{"compound": "Ag1 Ba8 Cd2 P8 Sr2", "space_group": "P-1, no. 2", "method": "ML-r2SCAN+rVV10", "K_0 [GPa]": 40.8}
{"compound": "Ca2 Cr5 Ge10 Sr3", "space_group": "Pbam, no. 55", "method": "ML-r2SCAN+rVV10", "K_0 [GPa]": 63}